Approximate values from a learned model (not first-principles results):

CrPS (space group P213), P vacancy / ML-DD-RSH-CAM (remark: further charges may be stable) / transition level above valence band (+1/0): 0.7 eV
PdN2S2 (space group C2/m, monoclinic), vacancy on the nitrogen sublattice / ML-DD-RSH-CAM (remark: further charges may be stable) / transition level above valence band (+1/0): 0.5 eV
Rb2HfSn2O7 (space group P-1), Sn on Hf's site / ML-r2SCAN with HSE06 band edges (remark: further charges may be stable) / transition level above valence band (+1/0): 0.7 eV
zinc-blende AlSb, tin incorporated on the aluminum sublattice / ML-DD-RSH-CAM (remark: further charges may be stable) / transition level above valence band (+1/0): 1.6 eV
BaZn2(AsO4)2 (space group P2_1/c, monoclinic), aluminum incorporated on the zinc sublattice / ML-r2SCAN with HSE06 band edges (remark: further charges may be stable) / transition level above valence band (+1/0): 4.5 eV
Sc3Ga5O12 (space group Ia-3d, cubic), vacancy on the oxygen sublattice / ML-r2SCAN with HSE06 band edges (remark: further charges may be stable) / transition level above valence band (+1/0): 2.9 eV
Cu2CdSiTe2Se2 (space group C2, monoclinic), phosphorus incorporated on the silicon sublattice / ML-hybrid DFT (HSE06) (remark: further charges may be stable) / transition level above valence band (+1/0): 0.9 eV
Cs3KSb2O5 (space group Cm), interstitial Cs / ML-r2SCAN with HSE06 band edges (remark: further charges may be stable) / transition level above valence band (+1/0): 3.2 eV
SrFeO2 (space group P4/mmm, tetragonal), fluorine incorporated on the oxygen sublattice / ML-r2SCAN with HSE06 band edges (remark: further charges may be stable) / transition level above valence band (+1/0): 1.8 eV
Ca3Al2P4 (space group C2/c), Mg on Al's site / ML-DD-RSH-CAM (remark: further charges may be stable) / transition level above valence band (+1/0): 0.0 eV
Sc2(SeO3)2(SeO4) (space group P21/c), Cl on O's site / ML-DD-RSH-CAM (remark: further charges may be stable) / transition level above valence band (+1/0): 3.8 eV
LiAuCl4 (space group C2/c, monoclinic), antisite gold on the lithium sublattice / ML-r2SCAN with HSE06 band edges (remark: further charges may be stable) / transition level above valence band (+1/0): 1.3 eV